Surrogate-model predictions

1. ZrO2 [P42/nmc], interstitial Cr in charge state 0, tetragonal: ML-estimated r2SCAN migration energy 1.84 eV
2. diamond, one Re atom in place of a host C atom with a single S atom replacing C as its nearest neighbour: ML-predicted HSE06 binding energy when E_F lies at mid-gap 1.33 eV
3. polar orthorhombic HfO2, Y on the Hf sublattice directly beside an extra Na atom between lattice sites: ML-predicted HSE06 (remark: shallow levels aren't counted) position of the 0/-2 level above the VBM 5.72 eV
4. MgO, N interstitial with charge +3, rock-salt: ML-estimated r2SCAN diffusion barrier 1.37 eV